Machine-learning estimates, not calculations

At the estimated r2SCAN+rVV10 level, Pt₂Ge(101̄1)/Ir₂P(110) shows an interfacial work of separation of 3.16 J/m2. According to estimated r2SCAN+rVV10, Ta₃S₂(010)/Hf₅Ge₃(101̄0) has an interfacial work of separation of 2.1 J/m2. According to estimated r2SCAN+rVV10, Ti₆O(0001)/hexagonal CdSe(0001)B (remark: this method failed a lab check: work of separation) has an interfacial work of separation of 2.92 J/m2. According to estimated r2SCAN+rVV10, Sn(100)/CaCd₂Sb₂(101̄1) (remark: this method failed a lab check: work of separation) has an interfacial work of separation of 0.6 J/m2. At the estimated r2SCAN+rVV10 level, Ta₂AlC(0001)/TaP(103) shows an interfacial work of separation of 4.34 J/m2. At the estimated r2SCAN+rVV10 level, PdTe(101̄0)/V₂Se₉(110) (remark: this method failed a lab check: work of separation) shows an interfacial work of separation of 0.4 J/m2. According to estimated r2SCAN+rVV10, LaCu₂(0001)/Re(101̄0) has an interfacial work of separation of 3.64 J/m2. According to estimated r2SCAN+rVV10, SrNbO₃(010)/Pd(110) has an interfacial work of separation of 2.8 J/m2. At the estimated r2SCAN+rVV10 level, cubic CdS(110)/Li₃TaO₄(001) shows an interfacial work of separation of 0.56 J/m2. According to estimated r2SCAN+rVV10, Pnma Ru4Si3(001) on Fm-3m HfN(100) has an interfacial work of separation of 3.17 J/m2. At the estimated r2SCAN+rVV10 level, Cd(0001)/SiC(112̄0) (4H type) (remark: this method failed its lab check) shows an interfacial work of separation of 1.41 J/m2. At the estimated r2SCAN+rVV10 level, NbAs(101)/CoSi(111) shows an interfacial work of separation of 3.29 J/m2.